formula; symmetry; system; functional; remark; result
Ti3VCr3Ge12Mo3; Cmm2; -; ML-DFT-r2SCAN; -; Drude plasma frequency 1.90 eV
ordered MgS0.25Se0.75; R3m; -; ML-GW (G0W0 from r²SCAN); -; estimated band-gap energy 4.65 eV
YCH (041) surface; Cmcm; -; ML-DFT-r2SCAN; -; surface energy 1.02 J/m^2
Sc3Rh2Zn4; C2/m; -; ML-DFT-r2SCAN; -; estimated band-gap energy 0.00 eV
iridium(001) on a sodium chloride (001) substrate; -; -; ML-r²SCAN+rVV10 with HSE06 band edges; -; electron Schottky barrier 3.17 eV
Fe2TaS3 (101) surface; P21/m; -; ML-r²SCAN+rVV10; -; work function φ 5.08 eV
PdZn on ZnO(000-1); -; -; ML-r²SCAN with HSE06 band edges; this method failed a lab check; electron Schottky barrier 0.21 eV
P-3m1 PtTe2(0001) on R-3m MgCN2(01-12); -; -; ML-r²SCAN+rVV10 with HSE06 band edges; this method failed a lab check; electron Schottky barrier 3.45 eV
BaMg12; I4/mmm; (001) surface; ML-DFT-r2SCAN; -; work function φ 3.25 eV
SrY3Al2Re6; P3; -; ML-DFT-HSE06; -; estimated band-gap energy 0.00 eV
HfZrMnCo; F-43m; Hf and Zr on each other's sites, charge: 0; ML-DFT-r2SCAN; -; formation energy of a close antisite pair -0.07 eV
LaIr3Sn2; P6mm; -; ML-DFT-r2SCAN; -; bulk modulus 158 GPa
amorphous Ta0.76Zr0.17Sr0.07O2.31; -; -; ML-r²SCAN+rVV10; a learned potential made the glass; E_form -3.17 eV per atom
DyZn3 (011) surface; Cmcm; -; ML-DFT-r2SCAN; -; surface energy 1.25 J/m^2
Fe3CuAl3Ge2; P-62m; -; ML-DFT-r2SCAN; -; bulk modulus 121 GPa
La3Mg2SbO9; P21/c; -; ML-DFT-r2SCAN; -; static dielectric constant κ 22.1